These calculated values have been blurred a little, so none is exact

[approximate HSE06] ferroelectric orthorhombic HfO2, Sc on Hf's site next to Si on Hf's site: -2/-3 ionization level above the VBM = 4.96 eV
[approximate HSE06] cubic diamond (C), Ge on C's site next to Mg on C's site: energy of the 0/-1 transition above the valence band top = 5.3 eV
[approximate HSE06] wurtzite GaN (P63mc), O substituting for N with a vacant N site as its nearest neighbour: transition level for +1/0 relative to the VBM = 2.1 eV
[approximate HSE06] 4H-SiC, N occupying one C site and O on the C sublattice side by side: transition level above valence band (+2/+1) = 2.06 eV
[approximate HSE06] wurtzite AlN, nearest-neighbor pair of a H interstitial and Hf substituting for Al: transition level above valence band (0/-1) = 5.08 eV